Estimates for ideal, clean interfaces

crystal; functional; remark; interface separation energy [J/m²]
I4/mcm Ir3Si(110) on Fm-3m Co2FeSi(110); surrogate r2SCAN+rVV10; -; 5.14
Fm3̄m Al(100)/Pnma SnSe(100) junction; surrogate r2SCAN+rVV10; this method failed a lab check: work of separation; 0.57
R3̄ NaBiO₃(0001)/Pnna BiTaO₄(010) junction; surrogate r2SCAN+rVV10; -; 0.91
Pm-3m HfIr3(110) on Cmmm Nb5B6(010); surrogate r2SCAN+rVV10; -; 5.46